Surrogate-model predictions

We ran ML-estimated r²SCAN+rVV10 on TiH2 (101) (I4/mmm) grown on Pt6Si5 (001) (P21/m) and found that its work of separation is 2.39 J/m².
We ran ML-estimated r²SCAN+rVV10 on CaSnO3 (100) (Pnma) grown on InGaP2 (100) (P-4m2) [zincblende (110)] and found that its work of separation is 1.38 J/m².